Compound	Symmetry	System	Theory	Remark	Result
Sr$_{2}$YAg$_{2}$O$_{2}$F$_{7}$	Cmcm, no. 63	-	ML-DFT (r2SCAN)	-	electron effective mass 1.7 m_e
Cr$_{3}$Si$_{4}$	Immm, no. 71	-	ML-DFT (PBEsol)	-	room-temperature resistivity 47 uOhm cm
amorphous SiCaO$_{x}$N$_{y}$ (Si:Ca = 85:15, O:N = 41:59)	-	-	ML-r2SCAN+rVV10	a learned potential made the glass	ρ 2.8 g/cm³
Y3Ir3Se11S4	P21/m	Ir vacancy, in the growth that favours it most	ML-r2SCAN+rVV10 with HSE06 band edges	further charges may be stable	defect formation energy E^f for a mid-gap Fermi level 1.8 eV